1. amorphous Mg57Si26Ta17 oxide: an ML model of a learned potential volumetric mass density 4.06 g/cm³
2. Ga₁₂Si₂₆As₅₄Te₈ glass (at.%): an ML model of a learned potential volumetric mass density 4.33 g/cm³
3. Se₆₀As₃₀S₁₀ glass: an ML model of a learned potential volumetric mass density 4.03 g/cm³
4. Ga₁₁As₁₉Te₄₈Se₂₂ glass (at.%): an ML model of a learned potential volumetric mass density 5.16 g/cm³
5. (SiO₂)₀.₈₃(Al₂O₃)₀.₁₂₃(Y₂O₃)₀.₀₄₇ glass: an ML model of a learned potential volumetric mass density 2.50 g/cm³
6. Al₀.₄₈Si₀.₃₈Y₀.₁₄O₁.₃₁₄N₀.₂₅ glass: an ML model of a learned potential volumetric mass density 3.13 g/cm³
7. (SiO₂)₀.₄₃₉(SrO)₀.₄₀₅(Al₂O₃)₀.₁₅₆ glass: an ML model of a learned potential volumetric mass density 3.29 g/cm³
8. amorphous Ge28Ga6Si5S35Se26: an ML model of a learned potential volumetric mass density 3.55 g/cm³
9. Si₀.₇Ti₀.₁₈Y₀.₁₂O₀.₉₉N₀.₆₃₃ glass: an ML model of a learned potential volumetric mass density 3.20 g/cm³
10. amorphous La40Si38Ta22 oxide: an ML model of a learned potential volumetric mass density 5.34 g/cm³
11. Ge₂₆Sb₁₃Te₃₆Se₂₅ glass (at.%): an ML model of a learned potential volumetric mass density 5.12 g/cm³
12. Ge₂₀Si₈S₇₂ glass (at.%): an ML model of a learned potential volumetric mass density 2.08 g/cm³
13. (SiO₂)₀.₇₂₆(La₂O₃)₀.₂₂₉(Ta₂O₅)₀.₀₄₅ glass: an ML model of a learned potential volumetric mass density 4.26 g/cm³
14. As₂₁Sb₂₉Se₅₀ glass (at.%): an ML model of a learned potential volumetric mass density 4.95 g/cm³
15. amorphous Ga40Te46Se14: an ML model of a learned potential volumetric mass density 4.96 g/cm³
16. Sn₂₀Si₆Te₂₉S₄₅ glass (at.%): an ML model of a learned potential volumetric mass density 4.15 g/cm³